Surrogate-model predictions

With surrogate r²SCAN+rVV10, we obtain for Cd (10-10) [P63/mmc] on GdGaO3 (110) [Pnma] (remark: this method failed a lab check: work of separation) an ideal work of separation of 0.7 J m-2.